At the ML-r²SCAN shifted to the HSE06 gap level, La$_{6}$O$_{8}$Se (R-3) shows a refractive index at 589 nm (along c) of 2.1.

According to ML-r²SCAN shifted to the HSE06 gap, RbK2NaH4 (Cmcm) has a refractive index at 589 nm (along c) of 1.6.

According to ML-r²SCAN shifted to the HSE06 gap + SOC, Ca$_{2}$Li$_{3}$I$_{2}$H$_{5}$ (I4/mmm) has a refractive index at 589 nm (along c) of 2.1.

At the ML-r²SCAN+rVV10 shifted to the HSE06 gap level, ZrC$_{2}$O$_{6}$ (C2/c) shows a refractive index at 589 nm (along c) of 1.8.

According to ML-r²SCAN shifted to the HSE06 gap, the sodium yttrium tungsten sulfide NaYW$_{2}$S$_{8}$ (I-4) has a refractive index at 589 nm (along c) of 3.1.

At the ML-r²SCAN shifted to the HSE06 gap level, MgGe2 (P43212) shows a refractive index at 589 nm (along c) of 5.1.

At the ML-r²SCAN shifted to the HSE06 gap level, La1 Mo1 O6 Y1 (P312) shows a refractive index at 589 nm (along c) of 2.2.

According to ML-r²SCAN shifted to the HSE06 gap, the calcium lanthanum aluminum oxide CaLaAlO$_{4}$ (P-1) has a refractive index at 589 nm (along c) of 1.9.

At the ML-r²SCAN shifted to the HSE06 gap level, Tl$_{3}$CO$_{3}$Ag (P-6c2) shows a refractive index at 589 nm (along c) of 2.6.

According to ML-r²SCAN shifted to the HSE06 gap, Be$_{2}$CaSi$_{2}$O$_{7}$ (Pnma) has a refractive index at 589 nm (along c) of 1.6.

At the ML-r²SCAN+rVV10 shifted to the HSE06 gap level, Ga$_{3}$Al$_{2}$Br$_{5}$O$_{5}$ (I4/mmm) shows a refractive index at 589 nm (along c) of 1.8.

At the ML-r²SCAN shifted to the HSE06 gap + SOC level, Sr$_{2}$NCl (R-3m) shows a refractive index at 589 nm (along c) of 2.2.

At the ML-r²SCAN shifted to the HSE06 gap level, Sr3Be2SiGeP8 (I-4) shows a refractive index at 589 nm (along c) of 3.4.

According to ML-r²SCAN+U shifted to the HSE06 gap, BaCd$_{7}$Ge$_{14}$Bi$_{2}$O$_{39}$ (Pmmn) has a refractive index at 589 nm (along c) of 2.0.

At the ML-r²SCAN+rVV10 shifted to the HSE06 gap level, the rubidium sulfide RbS$_{2}$ (P-6m2) shows a refractive index at 589 nm (along c) of 1.9.

According to ML-r²SCAN shifted to the HSE06 gap, Bi$_{5}$Ag$_{3}$Te$_{3}$P$_{6}$Se$_{18}$ (P-1) has a refractive index at 589 nm (along c) of 4.1.

According to ML-r²SCAN shifted to the HSE06 gap, BaGa2SnO6 (R-3) has a refractive index at 589 nm (along c) of 1.8.

According to ML-r²SCAN+rVV10 shifted to the HSE06 gap, Tl$_{2}$PaNdTe$_{2}$Se$_{3}$ (Pmmm) has a refractive index at 589 nm (along c) of 3.5.

At the ML-r²SCAN+rVV10 shifted to the HSE06 gap level, La2YZn3As3O3 (P-1) shows a refractive index at 589 nm (along c) of 3.2.

At the ML-r²SCAN shifted to the HSE06 gap level, La3AgSiO7 (P63) shows a refractive index at 589 nm (along c) of 2.0.

At the ML-r²SCAN+U shifted to the HSE06 gap level, Co7CaMn3Ti5O24 (Cm) shows a refractive index at 589 nm (along c) of 2.3.

At the ML-r²SCAN+rVV10 shifted to the HSE06 gap level, chalcopyrite GaLiSe$_{2}$ shows a refractive index at 589 nm (along c) of 2.4.

According to ML-r²SCAN+rVV10 shifted to the HSE06 gap, BaB$_{2}$S$_{4}$ (R-3) has a refractive index at 589 nm (along c) of 2.0.

According to ML-r²SCAN+rVV10 shifted to the HSE06 gap, the cesium scandium sulfide CsScS$_{2}$ (Cm) has a refractive index at 589 nm (along c) of 2.3.

According to ML-r²SCAN+rVV10 shifted to the HSE06 gap, BSeBr (R-3m) has a refractive index at 589 nm (along c) of 2.1.

At the ML-r²SCAN+rVV10 shifted to the HSE06 gap level, C$_{16}$H$_{40}$Br$_{6}$Sn$_{4}$O$_{5}$ (I-4) shows a refractive index at 589 nm (along c) of 1.8.

At the ML-r²SCAN+U shifted to the HSE06 gap level, the lanthanum nickel yttrium oxide La$_{4}$NiY$_{3}$O$_{12}$ (P-1) shows a refractive index at 589 nm (along c) of 2.1.

At the ML-r²SCAN shifted to the HSE06 gap level, Ag$_{2}$GeF$_{6}$ (P2$_{1}$/c) shows a refractive index at 589 nm (along c) of 1.5.

According to ML-r²SCAN+U shifted to the HSE06 gap, the cesium rubidium cobalt fluoride CsRbCo$_{2}$F$_{8}$ (Cm) has a refractive index at 589 nm (along c) of 1.6.

According to ML-r²SCAN+U shifted to the HSE06 gap, the yttrium calcium nickel oxide Y$_{2}$CaNiO$_{6}$ (R-3) has a refractive index at 589 nm (along c) of 2.3.

According to ML-r²SCAN shifted to the HSE06 gap, ordered Cd$_{0.5}$Mg$_{0.5}$Se (I-42d) has a refractive index at 589 nm (along c) of 2.4.

At the ML-r²SCAN+rVV10 shifted to the HSE06 gap level, SiPtS (C2/m) shows a refractive index at 589 nm (along c) of 4.2.